Within ML-r2SCAN+rVV10 with HSE06 band edges, a Rh(001)/monoclinic tungsten trioxide-structured WO3(001) stack is found to have a Schottky barrier to the conduction band of 0.27 eV.
a Cr(110)/olivine-structured BeAl2O4(100) stack was studied in ML-r2SCAN+rVV10 with HSE06 band edges, where its Schottky barrier to the conduction band equals 4.49 eV.
a Nb(110)/rock salt-structured KBr(001) stack was studied in ML-r2SCAN+rVV10 with HSE06 band edges, where its Schottky barrier to the conduction band equals 1.35 eV.
a Na(110)/rutile-structured ZnF2(110) stack was studied in ML-r2SCAN+rVV10 with HSE06 band edges, where its Schottky barrier to the conduction band equals 0.37 eV.
a Hf(0001)/spinel-structured ZnGa2O4(001) stack was studied in ML-r2SCAN+rVV10 with HSE06 band edges, where its Schottky barrier to the conduction band equals 0.23 eV.
a Pd(111)/rock salt-structured KBr(110) stack was studied in ML-r2SCAN+rVV10 with HSE06 band edges, where its Schottky barrier to the conduction band equals 2.54 eV.
Al3Sc(111) on PbF2(110) (fluorite structure) was studied in ML-r2SCAN+rVV10 with HSE06 band edges, where its Schottky barrier to the conduction band equals 1.91 eV.
Within ML-r2SCAN+rVV10 with HSE06 band edges, a Pb(001)/orthorhombic perovskite-structured LaScO3(001) stack is found to have a Schottky barrier to the conduction band of 2.51 eV.
Within ML-r2SCAN+rVV10 with HSE06 band edges, Au(111) on Al2SiO5(001) (andalusite structure) is found to have a Schottky barrier to the conduction band of 4.22 eV.
an Ag(001)/antifluorite-structured Na2O(111) stack was studied in ML-r2SCAN+rVV10 with HSE06 band edges, where its Schottky barrier to the conduction band equals 2.37 eV.
Within ML-r2SCAN+rVV10 with HSE06 band edges, a Ta(110)/B-type pentoxide-structured Nb2O5(110) stack is found to have a Schottky barrier to the conduction band of 0.22 eV.
Within ML-r2SCAN+rVV10 with HSE06 band edges, a Sb(0001)/lithium niobate-structured LiTaO3(10−10) stack is found to have a Schottky barrier to the conduction band of 1.78 eV.
an Au(001)/wurtzite-structured BeO(10−10) stack was studied in ML-r2SCAN+rVV10 with HSE06 band edges, where its Schottky barrier to the conduction band equals 5.81 eV.
Within ML-r2SCAN+rVV10 with HSE06 band edges, a CuZn(110)/orthorhombic perovskite-structured SrHfO3(001) stack is found to have a Schottky barrier to the conduction band of 2.17 eV.
a Pb(001)/spinel-structured ZnAl2O4(001) stack was studied in ML-r2SCAN+rVV10 with HSE06 band edges, where its Schottky barrier to the conduction band equals 2.37 eV.
Within ML-r2SCAN+rVV10 with HSE06 band edges, a K(110)/rock salt-structured CaO(110) stack is found to have a Schottky barrier to the conduction band of 1.47 eV.
Ti(0001) on SiO2(001) (α-cristobalite structure) was studied in ML-r2SCAN+rVV10 with HSE06 band edges, where its Schottky barrier to the conduction band equals 2.71 eV.
Within ML-r2SCAN+rVV10 with HSE06 band edges, a Fe(110)/rutile-structured SnO2(101) stack is found to have a Schottky barrier to the conduction band of -0.20 eV.
Within ML-r2SCAN+rVV10 with HSE06 band edges, an Os(0001)/spinel-structured ZnAl2O4(001) stack is found to have a Schottky barrier to the conduction band of 2.87 eV.
a CuAu(101)/Al2O3(100) (β-gallia type) stack was studied in ML-r2SCAN+rVV10 with HSE06 band edges, where its Schottky barrier to the conduction band equals 3.12 eV.
Within ML-r2SCAN+rVV10 with HSE06 band edges, a CuZn(110)/orthorhombic perovskite-structured YAlO3(010) stack is found to have a Schottky barrier to the conduction band of 3.85 eV.
Within ML-r2SCAN+rVV10 with HSE06 band edges, a Fe(110)/rock salt-structured KCl(001) stack is found to have a Schottky barrier to the conduction band of 2.33 eV.
a Rh(111)/Li-terminated γ-LiAlO2-structured LiAlO2(101) stack was studied in ML-r2SCAN+rVV10 with HSE06 band edges, where its Schottky barrier to the conduction band equals 3.00 eV.
Within ML-r2SCAN+rVV10 with HSE06 band edges, a La(111)/rock salt-structured BaO(001) stack is found to have a Schottky barrier to the conduction band of 0.03 eV.
Within ML-r2SCAN+rVV10 with HSE06 band edges, a W(110)/wurtzite-structured GaN(10−10) stack is found to have a Schottky barrier to the conduction band of 1.11 eV.
a Cd(0001)/rock salt-structured ScN(001) stack was studied in ML-r2SCAN+rVV10 with HSE06 band edges, where its Schottky barrier to the conduction band equals -0.22 eV.
a Co(0001)/fluorite-structured SrF2(111) stack was studied in ML-r2SCAN+rVV10 with HSE06 band edges, where its Schottky barrier to the conduction band equals 3.45 eV.
Within ML-r2SCAN+rVV10 with HSE06 band edges, an Al(001)/orthorhombic perovskite-structured NaTaO3(120) stack is found to have a Schottky barrier to the conduction band of -0.17 eV.
Within ML-r2SCAN+rVV10 with HSE06 band edges, Cu(001) on Sc2O3(110) (bixbyite structure) is found to have a Schottky barrier to the conduction band of 2.23 eV.
Os(0001) on ZrO2(101) (tetragonal zirconia structure) was studied in ML-r2SCAN+rVV10 with HSE06 band edges, where its Schottky barrier to the conduction band equals 2.18 eV.
Within ML-r2SCAN+rVV10 with HSE06 band edges, a Pt(111)/bixbyite-structured Y2O3(110) stack is found to have a Schottky barrier to the conduction band of 3.10 eV.
an Ir(001)/sinoite-structured Si2N2O(110) stack was studied in ML-r2SCAN+rVV10 with HSE06 band edges, where its Schottky barrier to the conduction band equals 4.44 eV.